melt-quenched amorphous Ga₂₂Ge₃₆Te₄₂ by ML-r²SCAN+rVV10 (remark: a learned potential made the glass) → mass density ρm 5.38 g/cm³
amorphous Fe71B9Sc13Ti7 by ML-r²SCAN (remark: a learned potential made the glass) → mass density ρm 6.34 g/cm³
melt-quenched amorphous Ti₀.₇Al₀.₃OxNy (N/(N+O) = 0.05) by ML-r²SCAN+rVV10 (remark: a learned potential made the glass) → mass density ρm 3.78 g/cm³
melt-quenched amorphous Si₀.₆₃Al₀.₃₇OxNy (N/(N+O) = 0.31) by ML-r²SCAN+rVV10 (remark: a learned potential made the glass) → mass density ρm 2.80 g/cm³